- glassy niobium-aluminum-silicon-boron (4 at.% Nb, 4 at.% Al, 76 at.% Si and 16 at.% B): ML-DFT-r2SCAN (remark: a learned potential made the glass) density ρ 3.95 g/cm3
- glassy Mg14.9Ti13.8Hf9.6O61.7: ML-r2SCAN+rVV10 (remark: a learned potential made the glass) density ρ 5.37 g/cm3
- glassy indium-tellurium-selenium-sulfur (17 at.% In, 17 at.% Te, 51 at.% Se and 15 at.% S): ML-r2SCAN+rVV10 (remark: a learned potential made the glass) density ρ 4.90 g/cm3
- glassy Si22.2Mg16.3B3.3O43N15.1: ML-r2SCAN+rVV10 (remark: a learned potential made the glass) density ρ 2.75 g/cm3
- amorphous Ca59Zr31Al10 oxide: ML-r2SCAN+rVV10 (remark: a learned potential made the glass) density ρ 3.77 g/cm3
- amorphous iron-hafnium-cobalt-boron (53 at.% Fe, 16 at.% Hf, 14 at.% Co and 17 at.% B): ML-DFT-r2SCAN (remark: a learned potential made the glass) density ρ 9.43 g/cm3
- glassy La20.8Zn13.7Lu4.2Ta2.9O58.4: ML-r2SCAN+rVV10 (remark: a learned potential made the glass) density ρ 6.65 g/cm3
- amorphous zirconium-lanthanum (77 at.% Zr and 23 at.% La): ML-DFT-r2SCAN (remark: a learned potential made the glass) density ρ 6.45 g/cm3
- glassy Si24.3La10.9O64.9: ML-r2SCAN+rVV10 (remark: a learned potential made the glass) density ρ 3.76 g/cm3
- amorphous Ti48Mg23La16Zr13 oxide: ML-r2SCAN+rVV10 (remark: a learned potential made the glass) density ρ 4.53 g/cm3
- glassy titanium-gallium-boron (30 at.% Ti, 25 at.% Ga and 45 at.% B): ML-DFT-r2SCAN (remark: a learned potential made the glass) density ρ 5.26 g/cm3
- amorphous iron-niobium-silicon (45 at.% Fe, 17 at.% Nb and 38 at.% Si): ML-DFT-r2SCAN (remark: a learned potential made the glass) density ρ 6.62 g/cm3
- amorphous hafnium-silicon (63 at.% Hf and 37 at.% Si): ML-DFT-r2SCAN (remark: a learned potential made the glass) density ρ 11.17 g/cm3
- amorphous P73Se27 oxynitride with 16% N: ML-r2SCAN+rVV10 (remark: a learned potential made the glass) density ρ 3.14 g/cm3
- amorphous hafnium-molybdenum-phosphorus (72 at.% Hf, 22 at.% Mo and 6 at.% P): ML-DFT-r2SCAN (remark: a learned potential made the glass) density ρ 12.93 g/cm3
- amorphous Mg58Ga34In8 oxide: ML-r2SCAN+rVV10 (remark: a learned potential made the glass) density ρ 4.24 g/cm3
- glassy aluminum-lutetium-selenium (51 at.% Al, 16 at.% Lu and 33 at.% Se): ML-r2SCAN+rVV10 (remark: a learned potential made the glass) density ρ 5.07 g/cm3
- glassy Hf21.5Si7.8Al4.8O65.9: ML-r2SCAN+rVV10 (remark: a learned potential made the glass) density ρ 7.04 g/cm3
- amorphous aluminum-platinum-tungsten-gold (77 at.% Al, 13 at.% Pt, 5 at.% W and 5 at.% Au): ML-DFT-r2SCAN (remark: a learned potential made the glass) density ρ 6.55 g/cm3
- glassy Al30.4Si5.9Ba3.2O60.6: ML-r2SCAN+rVV10 (remark: a learned potential made the glass) density ρ 3.24 g/cm3
- glassy Sn26.7Bi8O65.3: ML-r2SCAN+rVV10 (remark: a learned potential made the glass) density ρ 7.00 g/cm3
- glassy SbSe9: ML-r2SCAN+rVV10 (remark: a learned potential made the glass) density ρ 4.46 g/cm3
- amorphous Zr57Nb30Ge13: ML-DFT-r2SCAN (remark: a learned potential made the glass) density ρ 7.04 g/cm3
- amorphous Ba82Cu14La4 oxide: ML-r2SCAN+rVV10 (remark: a learned potential made the glass) density ρ 5.57 g/cm3
- glassy Hf17.7La9.4Al7.9Ta1.1O64: ML-r2SCAN+rVV10 (remark: a learned potential made the glass) density ρ 7.39 g/cm3
- glassy zirconium-tellurium-selenium (36 at.% Zr, 25 at.% Te and 39 at.% Se): ML-r2SCAN+rVV10 (remark: a learned potential made the glass) density ρ 5.44 g/cm3
- glassy germanium-tellurium-selenium (6 at.% Ge, 18 at.% Te and 76 at.% Se): ML-r2SCAN+rVV10 (remark: a learned potential made the glass) density ρ 4.56 g/cm3
- glassy silver-antimony-selenium (19 at.% Ag, 37 at.% Sb and 44 at.% Se): ML-r2SCAN+rVV10 (remark: a learned potential made the glass) density ρ 6.12 g/cm3
- glassy yttrium-germanium-tellurium-sulfur (5 at.% Y, 35 at.% Ge, 28 at.% Te and 32 at.% S): ML-r2SCAN+rVV10 (remark: a learned potential made the glass) density ρ 4.35 g/cm3
- glassy Zr27.3Si9.6O41.6N21.5: ML-r2SCAN+rVV10 (remark: a learned potential made the glass) density ρ 4.92 g/cm3
- amorphous Si52Ti25Ba23 oxide: ML-r2SCAN+rVV10 (remark: a learned potential made the glass) density ρ 3.50 g/cm3
- glassy Al24.3Ge7.1Sn6O62.6: ML-r2SCAN+rVV10 (remark: a learned potential made the glass) density ρ 4.21 g/cm3